compound & method & remark & electron barrier [eV] \\
\hline
hexagonal WS2 (0001) contacted by tetragonal Ta2Ni (211) & ML-r2SCAN+rVV10 with HSE06 band edges & this method failed a lab check & 0.68 \\
Fm-3m ZrC(100) on Cmcm BaPdS2(110) & ML-r2SCAN+rVV10 with HSE06 band edges & this method failed a lab check & 0.26 \\
P6/mmm BaAg5(0001) on Imma Zn2SnO4(101) [spinel (111)] & ML-r2SCAN+rVV10 with HSE06 band edges & this method failed a lab check & -0.10 \\
orthorhombic Ag2O3 (010) contacted by hexagonal MoP (10-10) & ML-r2SCAN+rVV10 with HSE06 band edges & this method failed a lab check & 0.25 \\